README: all listed values are machine-learned estimates of what the stated method would give and should not be cited as calculations or measurements. Some random noise has been added.

[estimated HSE06] The binding energy E_b (neutral defects, energy cost of separating the pair) for a vacancy of O next to Zr on Y's site in cubic Y2O3 (Ia-3) is 0.21 eV.
Evaluating the segregation energy (dopant energy at the best interface site minus that inside the semiconductor) for the GdSi/Si(110) heterointerface hosting Ga on a host lattice site (remark: an idealized interface) with estimated r2SCAN gives -0.79 eV.
For the interfacial dopant segregation energy of one Nb atom in an interstitial position at the buried interface of Y3Au2-covered SiGe(001) (remark: an idealized interface), estimated r2SCAN yields -1.1 eV.
According to estimated HSE06, the total binding energy (neutral cluster relative to all its separate neutral parts, positive if bound) for a vacancy whose nearest neighbours include two Se and one P in diamond-cubic germanium (Fd-3m) equals 5.8 eV.
Next is N on a host lattice site in the interfacial region of Ca5Ge3/Si(001) (remark: an idealized interface), where estimated r2SCAN puts the energy of segregation (dopant at the optimal interface site minus dopant in the semiconductor) at -2.8 eV.
Going by estimated r2SCAN+rVV10, the interfacial work of separation (both surfaces relaxed, impurity retained by the one that binds it more strongly) for Bi(0001) on La2O3(0001) with a sheet density of 5.8e14 B atoms per cm² where the two meet (remark: this method failed a lab check: a work of adhesion's change between two substrates) should be 0.6 J m-2.
